Surrogate-model predictions for possibly hypothetical materials.

When AuCu$_3$/GaP(110) is calculated with ML-r2SCAN meta-GGA, the specific interfacial energy is 1.0 J/m².

We ran ML-r2SCAN+D4 on trigonal GeSi$_4$I$_2$ (10$\bar{1}$2) (P$\bar{3}$m1) and found that its surface energy per unit area is 0.7 J/m².

We ran ML-r2SCAN+rVV10 on a stack of two Ta$_2$NiTe$_6$ monolayers (remark: this method failed a lab check) and found that its work of adhesion is 0.35 J/m².

We ran ML-r2SCAN meta-GGA on orthorhombic Sb$_2$P (110) (Pnma) and found that its work function φ is 4.5 eV.

We ran ML-r2SCAN meta-GGA on tetragonal GdPt$_2$Bi$_2$ (110) (I4/mmm) and found that its work function φ is 3.9 eV.

When hexagonal Sr$_2$Tm$_2$Mg$_3$Ge$_4$ (P$\bar{6}$) is calculated with ML-r2SCAN meta-GGA, the ρ(300 K) is 81 μΩ cm.

When the InAs$_{0.875}$Sb$_{0.125}$/Zn$_{0.375}$Cd$_{0.0625}$Mg$_{0.5625}$S$_{0.4375}$Se$_{0.5625}$ interface on a (001) GaSb substrate is calculated with ML-HSE06 with spin–orbit coupling (remark: this method failed a lab check), the VBO (first layer relative to the second layer) is 1.4 eV.

We ran ML-r2SCAN+rVV10 on HgGa2S2 (Pnnm) (at 300 K) and found that its lattice contribution to thermal conductivity in the isotopically pure limit is 3.1 W/mK.